# Surrogate-model predictions for known or invented materials (not first-principles results)

- CrTaS$_{4}$ (P2/m): ML-r2SCAN+rVV10 plasma frequency ω$_{p}$ 0.9 eV